# Machine-learning estimates for real and hypothetical materials

With ML-r2SCAN, we obtain for Sr3Ag4Ga2 (C2/m) a resistivity times mean free path along worst axis of 38.3 ×10⁻¹⁶ Ω m².
Calculations on Ba2La4Sn5O18 (R3m) with ML-r2SCAN yield a hole mass (in the ab plane) of 3.5 m_e.
With ML-r2SCAN shifted to the HSE06 gap, we obtain for Cs2OsF6 (P-3m1) a birefringence at 589 nm of 0.0240.
Calculations on NdCu5Ag3S5 (C2/m) with ML-r2SCAN+rVV10 yield a Young's modulus of 63 GPa.
Calculations on Ho7VO4Se8 (Pbam) with ML-r2SCAN shifted to the HSE06 gap yield a birefringence at 589 nm of 0.140.
Calculations on bcc Li(111)/cubic GaAs(110), lattice match 3 with ML-r2SCAN+rVV10 with HSE06 band edges (remark: this method failed a lab check) yield a hole barrier of 0.76 eV.
Calculations on Pm-3m LaPb3(100) on R32 Ni3Se2(10-11) with ML-r2SCAN+rVV10 yield a contact potential of -1.42 eV.
With ML-r2SCAN, we obtain for Ti14Al5Fe2Co (P4/mmm) a states at the Fermi level of 0.74 per eV per atom.
Calculations on Y6Pt5Ge (P2/m) with ML-r2SCAN yield a permittivity at 633 nm (ε2) of 10.9.
With ML-r2SCAN+rVV10, we obtain for a HgLu2Te4(001) slab (I-4) a filled surface states above valence top of 0.186 eV.
With ML-r2SCAN, we obtain for Ca13La2Mg3Ga6P6 (C2/m) an interband ε2 (1.5 eV) of 12.2.
Calculations on cubic GaP(111)A on a trigonal MgBr2(0001) substrate with ML-r2SCAN+rVV10 with HSE06 band edges yield a conduction offset (film less substrate) of 0.01 eV.